Output of a DFT surrogate for materials that may not exist (not calculations).

orthorhombic RbK2AuO2(100) surface in No. 58 / ML-r²SCAN+rVV10 / ionization potential (IP) 2.3 eV
monoclinic RbBaAlF6(111) surface in No. 14 / ML-r2SCAN / ionization potential (IP) 7.9 eV
monoclinic CsHf2Br9(010) surface in No. 13 / ML-r²SCAN+rVV10 / ionization potential (IP) 7.2 eV
rhombohedral ordered BaSe0.75Te0.25(11-20) surface in No. 160 / ML-r²SCAN+rVV10 / ionization potential (IP) 4.5 eV
monoclinic Na2W2O7(110) surface in No. 12 / ML-r2SCAN / ionization potential (IP) 7.7 eV
orthorhombic Si3ZrO8(010) surface in No. 31 / ML-r2SCAN / ionization potential (IP) 8.2 eV
orthorhombic LiAl(CN2)2(100) surface in No. 60 / ML-r2SCAN / ionization potential (IP) 6.0 eV
monoclinic FeTa2S6(111) surface in No. 8 / ML-r²SCAN+rVV10 / ionization potential (IP) 5.7 eV
Tb2Te5 in C2/m, (100) surface / ML-r²SCAN+rVV10 (remark: 4f levels left out) / ionization potential (IP) 5.3 eV
SrCu2O3 in Cmcm, (112) surface / ML-r2SCAN / ionization potential (IP) 4.6 eV
hexagonal Ba3Sr3Sb2N2(11-22) surface in No. 194 / ML-r²SCAN+rVV10 / ionization potential (IP) 2.4 eV
orthorhombic Ca2HfSe4(201) surface in No. 55 / ML-r²SCAN+rVV10 / ionization potential (IP) 5.2 eV
orthorhombic Bi2PdSe3(101) surface in No. 62 / ML-r²SCAN+rVV10 / ionization potential (IP) 4.8 eV
orthorhombic ScVO2Cl2(102) surface in No. 25 / ML-r²SCAN+U / ionization potential (IP) 5.8 eV
tetragonal Ga2AsO4(PO4) in No. 119, (100) facet / ML-r2SCAN / ionization potential (IP) 8.5 eV
SrZnSbBr in R-3m, (0001) surface / ML-r²SCAN+rVV10 / ionization potential (IP) 4.5 eV
Mg(HSO4)2 in P-1, (001) surface / ML-r²SCAN+rVV10 / ionization potential (IP) 8.3 eV
monoclinic Na6Re8SbBr24(100) surface in No. 15 / ML-r2SCAN / ionization potential (IP) 5.6 eV
orthorhombic inverse perovskite Sr3SiO(100) surface / ML-r2SCAN / ionization potential (IP) 1.8 eV
orthorhombic ScInO3(110) surface in No. 62 / ML-r2SCAN / ionization potential (IP) 6.4 eV
trigonal TiSnO3(0001) surface in No. 163 / ML-r2SCAN / ionization potential (IP) 5.0 eV
monoclinic Sr(OH)2(100) surface in No. 14 / ML-r2SCAN / ionization potential (IP) 5.2 eV
monoclinic BiGa2AlSe6(201) surface in No. 15 / ML-r²SCAN+rVV10 / ionization potential (IP) 5.9 eV
orthorhombic MgZrN2(121) surface in No. 62 / ML-r2SCAN / ionization potential (IP) 4.7 eV